At the ML-r2SCAN+rVV10 shifted to the HSE06 gap level, Ag$_2$CdI$_4$ (P-42m) shows a refractive index at 589 nm of 2.21.

According to ML-r2SCAN shifted to the HSE06 gap, LaBO$_4$ (I4$_1$/a) has a refractive index at 589 nm of 1.89.

According to ML-r2SCAN shifted to the HSE06 gap with spin–orbit coupling, ZnGa2TeO6 (C2/c) has a refractive index at 589 nm of 2.10.

According to ML-r2SCAN+rVV10 shifted to the HSE06 gap, C$_{13}$H$_{21}$SbO$_2$ (P-1) has a refractive index at 589 nm of 1.76.

At the ML-r2SCAN+U+rVV10 shifted to the HSE06 gap level, CaMnI$_4$ (R-3m) shows a refractive index at 589 nm of 2.09.

According to ML-r2SCAN shifted to the HSE06 gap, TiP$_2$O$_7$ (Pnnm) has a refractive index at 589 nm of 1.81.

According to ML-r2SCAN shifted to the HSE06 gap, Rb2Mg4PoTeO4 (I41/a) has a refractive index at 589 nm of 2.15.

According to ML-r2SCAN+rVV10 shifted to the HSE06 gap, C$_{18}$H$_{12}$PdIN$_6$S$_2$ (P-1) has a refractive index at 589 nm of 2.20.